Estimated by a model fitted to DFT

| formula | functional | W_sep [J/m²] |
|---|---|---|
| Chevrel-phase Mo3Te4 (01-12) on a tetragonal SrGa4 (103) substrate | surrogate r2SCAN+rVV10 | 0.75 |